Values estimated by a neural network for possibly hypothetical materials (not first-principles results):

ML-r²SCAN gives amorphous Co0.85Sc0.09B0.06 (remark: a learned potential made the glass) a mean bond length of 2.538 Å.
ML-r²SCAN predicts that amorphous lanthanum-titanium (60 at.% La and 40 at.% Ti) (remark: a learned potential made the glass) has a mean bond length of 3.387 Å.
ML-r2SCAN+rVV10 gives amorphous Sb0.38Te0.31Si0.23Se0.08 (remark: a learned potential made the glass) a mean bond length of 2.671 Å.
ML-r2SCAN+rVV10 predicts that amorphous Ti0.43Al0.41Hf0.16Ox (remark: a learned potential made the glass) has a mean bond length of 1.931 Å.
ML-r2SCAN+rVV10 predicts that amorphous S0.49Zn0.35Te0.16 (remark: a learned potential made the glass) has a mean bond length of 2.371 Å.
ML-r2SCAN+rVV10 predicts that amorphous Si0.54B0.23Al0.18P0.05Ox (remark: a learned potential made the glass) has a mean bond length of 1.591 Å.
ML-r2SCAN+rVV10 gives amorphous SiBCH (atomic ratio Si:B:C:H = 50:11:31:8, mass density 2.275 g cm⁻³) (remark: a learned potential made the glass) a mean bond length of 1.996 Å.
ML-r2SCAN+rVV10 predicts that amorphous Nb0.8Ba0.2Ox (remark: a learned potential made the glass) has a mean bond length of 2.196 Å.
ML-r2SCAN+rVV10 gives amorphous Si70Ti23Zr7 oxide (remark: a learned potential made the glass) a mean bond length of 1.709 Å.
ML-r2SCAN+rVV10 predicts that amorphous Hf64La23Si13 oxide (remark: a learned potential made the glass) has a mean bond length of 2.173 Å.
ML-r2SCAN+rVV10 gives amorphous TeZrSiHfOx (Te:Zr:Si:Hf = 53:30:14:3) (remark: a learned potential made the glass) a mean bond length of 1.986 Å.
ML-r2SCAN+rVV10 gives amorphous Ta0.41Bi0.27Zn0.22Sn0.1Ox (remark: a learned potential made the glass) a mean bond length of 2.085 Å.
ML-r2SCAN+rVV10 predicts that amorphous hafnium scandium oxynitride (Hf0.67Sc0.33O1.623N0.141) (remark: a learned potential made the glass) has a mean bond length of 2.111 Å.
ML-r2SCAN+rVV10 gives amorphous Sn0.48Zr0.33Ga0.19Ox (remark: a learned potential made the glass) a mean bond length of 2.068 Å.
ML-r2SCAN+rVV10 gives amorphous Zr96B4 at 3.021 g/cm³ (remark: a learned potential made the glass) a mean bond length of 2.722 Å.
ML-r2SCAN+rVV10 gives amorphous Si44Al28B28 oxynitride with 49% N (remark: a learned potential made the glass) a mean bond length of 1.679 Å.